Estimates, from a fitted model

For each compound: ML-estimated Debye characteristic temperature [K]; ML-estimated bulk modulus [GPa]
Gd2Pd2S7: 270, 74
F: 160, 4.01
B2Ni: 740, 241
HfPt2Si: 260, 214
Ga2RbTe2: 160, 21.9
R-3 La2MgO12Sr2Te2: 430, 122
GeTaTi: 350, 160
GeZn2: 320, 71
HoMn7O12: 520, 180
Fm-3m Lu1.65Pd21B4.8Si1.2: 300, 188
LuPt4Sb12: 220, 103
C2PrSi2: 550, 125
Sn0.26Te0.3Pb0.74Se0.7: 180, 47.3
GdSnTe: 210, 57
ErFeGa5: 350, 96
Ge2SrTl2: 170, 44.5
Nb0.34Mo0.66B2: 760, 283
YCu2Sb2Te2O4: 230, 53
Tm1.7Ca3.3Ge4: 300, 61
Ni2Ge: 340, 178
AlReTa: 380, 233
Mo0.69W0.31S0.76Se1.24: 260, 50
CMo6Rh6: 440, 327
Co4Re2Zr8: 240, 135